{"compound": "monoclinic CaAgSbTe3", "space_group": "P21/m, monoclinic", "system": "substitutional vanadium on the Ca site, defect formation energy minimized over growth conditions", "method": "ML-r2SCAN+rVV10 with HSE06 band edges", "remark": "further charges may be stable", "E_form (EF at midgap) [eV]": 0.45}